Properties predicted by machine learning for materials that may not exist (not calculations).

With ML-r2SCAN, we obtain for amorphous Zn0.39Sn0.33Ga0.28Ox (remark: a learned potential made the glass) a DC dielectric constant of 13.7.

Calculations on orthorhombic Rb3Ge4 (Immm, #71) with ML-r2SCAN yield a bulk modulus K of 18.4 GPa.

With ML-r2SCAN+U, we obtain for Ag4FeF8 (C2/m) a plasma frequency of 0.82 eV.

Calculations on rhombohedral CsTeF6 (R-3m, #166) with ML-HSE06 yield an estimated band gap of 1.31 eV.

With ML-r2SCAN+D3, we obtain for amorphous Se0.6Ge0.29As0.11 (remark: a learned potential made the glass) an estimated band gap excluding tail states of 1.62 eV.

Calculations on Lu3Sc9Cu4O20 (P63mc) with ML-r2SCAN yield an estimated band gap of 2.54 eV.

With ML-r2SCAN+rVV10, we obtain for monoclinic CsTlAs (C2/m, #12) an estimated band gap of 0.00 eV.

Calculations on tetragonal Bi2O2Se(103)/tetragonal Cr5B3(112) with ML-r2SCAN+rVV10 (remark: this method failed a lab check) yield a work of separation W_sep of 3.07 J m-2.

Calculations on the (001) facet of monoclinic Sn2WO5 (P2_1/c, #14) with ML-r2SCAN yield an E_vac − E_VBM of 6.33 eV.

With ML-r2SCAN+rVV10, we obtain for bilayer TiNbTe4 (remark: this method failed a lab check) an ideal work of separation of 0.371 J m-2.

Calculations on Y5Si3 deposited on SiGe(110) with ML-r2SCAN with HSE06 band edges (remark: this method failed a lab check) yield an n-type Schottky barrier of 0.54 eV.

Calculations on Te as a dilute alloying solute in cubic zirconium (Im-3m, #229) with ML-r2SCAN yield a solution enthalpy referenced to the pure solute element of -1.29 eV.

With ML-r2SCAN+rVV10, we obtain for C20H12NiN2O4 (C2/c) a hole effective mass m_p* of 8.3 m₀.

With ML-revTPSS, we obtain for Mg3Sc12Ti3B12N8O5 (R32) a ΔE_f of -1.83 eV atom⁻¹.

With ML-r2SCAN, we obtain for monoclinic Sr4Zn2CrGa2Ag5 (C2, #5) a ΔE_f of -0.23 eV atom⁻¹.

Calculations on orthorhombic Rb2AgGaP2 (Ibam, #72) with ML-HSE06 yield an estimated band gap of 1.34 eV.

With ML-r2SCAN, we obtain for Zn as a dilute alloying solute in cubic iridium (Fm-3m, #225) a solution enthalpy referenced to the pure solute element of -0.20 eV.

With ML-r2SCAN+rVV10, we obtain for the (110) facet of orthorhombic K2Li4Zn3Sb3 (Pmn2_1, #31) a surface energy of 0.51 J m-2.

Calculations on orthorhombic BaMn2O3(O2) (Pmmn, #59) with ML-r2SCAN+U (remark: without LO-TO splitting) yield a maximum zone-center phonon frequency (no LO-TO splitting) of 738 cm⁻¹.

With ML-r2SCAN, we obtain for rhombohedral MgHfGe3O9 (R-3, #148) an estimated band gap of 4.45 eV.

With ML-r2SCAN+U, we obtain for Li3Ti4O8 (R-3m) a hole effective mass m_p* of 3.5 m₀.

Calculations on monoclinic Zr4RhCd (Pm, #6) with ML-r2SCAN yield a plasma frequency of 2.63 eV.

Calculations on strontium on the silver site in argyrodite Ag7PS6 with ML-DD-RSH-CAM (remark: further charges may be stable) yield a (+/0) charge transition level above the VBM of 2.26 eV.

Calculations on amorphous hafnium scandium calcium oxynitride (Hf0.55Sc0.31Ca0.14O0.65N0.704) with ML-r2SCAN with HSE06's shift (remark: a learned potential made the glass; this method failed a lab check) yield an estimated optical band gap E_g from the Tauc plot of 3.21 eV.

Calculations on Mg on top of a-SiO2 with ML-r2SCAN (remark: a learned potential made the glass; this method failed a lab check) yield an effective work function of 3.37 eV.

With ML-r2SCAN, we obtain for the (0001) facet of trigonal PtThS2 (P3m1, #156) a surface energy of 0.32 J m-2.

Calculations on Ni(111) on WSi2(001) (molybdenum disilicide structure) with ML-r2SCAN+rVV10 (remark: this method failed a lab check) yield a work of separation W_sep of 4.48 J m-2.

With ML-r2SCAN+rVV10, we obtain for amorphous Te0.45Si0.35Se0.14Ga0.06 (remark: a learned potential made the glass) a ΔE_f of -0.09 eV atom⁻¹.

With ML-r2SCAN+rVV10 with HSE06 band edges, we obtain for Pm-3m MgPd(110) on I-42d CaGeN2(110) (remark: this method failed a lab check) an n-type Schottky barrier of 2.26 eV.

Calculations on tetragonal SrMg30NiO32 (P4/mmm, #123) with ML-HSE06 yield an estimated band gap of 5.39 eV.

With ML-r2SCAN, we obtain for trigonal LaMgPd2Sn2 (P-3m1, #164) a plasma frequency of 4.76 eV.

With ML-PBEsol + spin-orbit coupling, we obtain for LaFeP2 (P-1) a room-temperature resistivity of 136 μΩ cm.